Estimated by a model fitted to DFT

wurtzite GaN (P63mc), V_Ga vacancy next to a V_Ga vacancy / ML-HSE06 / binding energy for all-neutral constituents: 1.22 eV
β-Ga2O3, Sn occupying one Ga site in the first coordination shell of the Lu-on-Ga substitution / ML-predicted HSE06 / Fermi-level-dependent binding energy at the host's own trapped hole's level: -0.04 eV
HfZrO4 (Pc), V_O-Be_i pair, an ordered alloy / ML-predicted HSE06 / association energy for v_O(-2) + Be_i(-2) → v_O–Be_i(-4): 1.06 eV
4H-SiC (P63mc), complex of Mg in place of one Si atom and Si at a C site / ML-predicted HSE06 / binding energy (positive if they attract) (Mg_Si(+1) + Si_C(+1) + h⁺ → Mg_Si–Si_C(+3)): 2.82 eV
α-Al2O3, Cd substituting for Al next to substitutional Hf on the Al sublattice / estimated HSE06 / binding energy with the Fermi level at mid-gap: 0.7 eV
monoclinic HfO2, Re on Hf's site next to Y on Hf's site / surrogate HSE06 / binding energy evaluated at the host's own trapped hole's level: 0.25 eV
SiGe, ordered as zinc blende (the real alloy is random), Zn_Ge-V_Si complex / ML-estimated HSE06 / fixed-charge binding energy for Zn_Ge(-2) + v_Si(0) → Zn_Ge–v_Si(-2): 0.77 eV
crystalline InGaZnO4, with Ga and Zn ordered in rows, complex of substitutional Mn on the Ga sublattice and interstitial Na / surrogate HSE06 / binding energy when E_F lies at the valence band's top: -0.61 eV
w-AlN, As_Al substitutional defect and the Ca-on-Al substitution side by side / ML-predicted HSE06 / binding energy of the -1 complex: 0.33 eV
silicon, palladium substituting for silicon beside sodium on the silicon site / estimated HSE06 / association energy for Na_Si(-1) + Pd_Si(0) → Na_Si–Pd_Si(-1): 1.77 eV
CuAu-type InGaAs2, one Ta atom in place of a host Ga atom as a nearest neighbour of substitutional Ti on the In site, an ordered alloy / ML-predicted HSE06 / binding energy with pair and constituents neutral: 0.1 eV
C-type Sc2O3, 1NN complex of a single O vacancy with B substituting for Sc / surrogate HSE06 / fixed-charge binding energy for B_Sc(-1) + v_O(0) → B_Sc–v_O(-1): 0.87 eV